| Crystal | Method | Result |
|---|---|---|
| MoO3 (100)/SnSe2 (0001) interface | ML-r2SCAN+rVV10 with HSE06 band edges | Ev(MoO3) - Ev(SnSe2) -2.5 eV |
| Rb2ZnCl4 (001)/MgCl2 (0001) interface | ML-r2SCAN+rVV10 with HSE06 band edges | Ev(Rb2ZnCl4) - Ev(MgCl2) 1.7 eV |